ML-r2SCAN+U gives perovskite SmTiO$_{3}$ (remark: without LO-TO splitting) a highest-frequency Γ mode without LO–TO splitting of 656 1/cm.

ML-r2SCANh gives orthorhombic TiAlPS$_{10}$ [P2$_{1}$2$_{1}$2$_{1}$, No. 19] (remark: without LO-TO splitting) a highest-frequency Γ mode without LO–TO splitting of 633 1/cm.

ML-r2SCANh predicts that chalcopyrite lithium aluminum telluride (remark: without LO-TO splitting) has a highest-frequency Γ mode without LO–TO splitting of 359 1/cm.

ML-r²SCAN predicts that tetragonal LaZn$_{2}$ [I4/mmm, No. 139] (remark: without LO-TO splitting) has a highest-frequency Γ mode without LO–TO splitting of 166 1/cm.

ML-r²SCAN predicts that orthorhombic Mg$_{2}$HfO$_{4}$ [Imma, No. 74] (remark: without LO-TO splitting) has a highest-frequency Γ mode without LO–TO splitting of 699 1/cm.

ML-r²SCAN gives trigonal RbAl(SeO$_{4}$)$_{2}$ [P$\bar{3}$m1, No. 164] (remark: without LO-TO splitting) a highest-frequency Γ mode without LO–TO splitting of 1030 1/cm.

ML-r2SCAN+U gives orthorhombic CoRuO$_{3}$ [Pbca, No. 61] (remark: without LO-TO splitting) a highest-frequency Γ mode without LO–TO splitting of 682 1/cm.

ML-r²SCAN gives Sc10Ti2N5O10 [I-4m2] (remark: without LO-TO splitting) a highest-frequency Γ mode without LO–TO splitting of 688 1/cm.

ML-r2SCAN+U gives Cr4Sn9Pt3S36 [Pca21] (remark: without LO-TO splitting) a highest-frequency Γ mode without LO–TO splitting of 418 1/cm.

ML-r2SCAN+rVV10 predicts that orthorhombic Li$_{2}$BiInS$_{4}$ [Pmn2$_{1}$, No. 31] (remark: without LO-TO splitting) has a highest-frequency Γ mode without LO–TO splitting of 388 1/cm.

ML-r²SCAN gives monoclinic BaTl$_{2}$P$_{2}$ [P2$_{1}$/c, No. 14] (remark: without LO-TO splitting) a highest-frequency Γ mode without LO–TO splitting of 315 1/cm.

ML-r²SCAN gives SrLiAl3H12 [Fdd2] (remark: without LO-TO splitting) a highest-frequency Γ mode without LO–TO splitting of 1968 1/cm.

ML-r2SCAN+rVV10 gives orthorhombic CuInSb$_{2}$S$_{5}$ [Cmc2$_{1}$, No. 36] (remark: without LO-TO splitting) a highest-frequency Γ mode without LO–TO splitting of 343 1/cm.

ML-r2SCAN+rVV10 gives monoclinic C$_{4}$Li$_{12}$Cl$_{2}$FeO$_{4}$ [P2$_{1}$/c, No. 14] (remark: without LO-TO splitting) a highest-frequency Γ mode without LO–TO splitting of 1581 1/cm.

ML-r²SCAN predicts that monoclinic Na$_{2}$SrMgAl$_{2}$Hg$_{2}$S$_{8}$ [Cc, No. 9] (remark: without LO-TO splitting) has a highest-frequency Γ mode without LO–TO splitting of 480 1/cm.

ML-r2SCANh predicts that rhombohedral ZrSn(BO$_{3}$)$_{2}$ [R$\bar{3}$, No. 148] (remark: without LO-TO splitting) has a highest-frequency Γ mode without LO–TO splitting of 1254 1/cm.

ML-r2SCAN+rVV10 gives rhombohedral NaCuIn$_{2}$Te$_{2}$Se$_{2}$ [R$\bar{3}$, No. 148] (remark: without LO-TO splitting) a highest-frequency Γ mode without LO–TO splitting of 212 1/cm.

ML-r2SCAN+rVV10 gives tetragonal NiCo$_{3}$S$_{4}$ [P$\bar{4}$2m, No. 111] (remark: without LO-TO splitting) a highest-frequency Γ mode without LO–TO splitting of 368 1/cm.

ML-r²SCAN predicts that tetragonal AlSnAsO$_{4}$ [P4$_{2}$/m, No. 84] (remark: without LO-TO splitting) has a highest-frequency Γ mode without LO–TO splitting of 823 1/cm.

ML-r²SCAN predicts that Sr2SnAsP [P21/m] (remark: without LO-TO splitting) has a highest-frequency Γ mode without LO–TO splitting of 310 1/cm.

ML-r2SCAN+U predicts that monoclinic Mn$_{6}$OF$_{11}$ [C2, No. 5] (remark: without LO-TO splitting) has a highest-frequency Γ mode without LO–TO splitting of 532 1/cm.

ML-r²SCAN gives tetragonal PaBO$_{4}$ [I4$_{1}$/amd, No. 141] (remark: without LO-TO splitting) a highest-frequency Γ mode without LO–TO splitting of 1011 1/cm.

ML-r²SCAN predicts that orthorhombic Ge$_{2}$Te$_{3}$PtSe$_{12}$ [Pmn2$_{1}$, No. 31] (remark: without LO-TO splitting) has a highest-frequency Γ mode without LO–TO splitting of 281 1/cm.

ML-r²SCAN predicts that LaYCrN4 [P21/m] (remark: without LO-TO splitting) has a highest-frequency Γ mode without LO–TO splitting of 916 1/cm.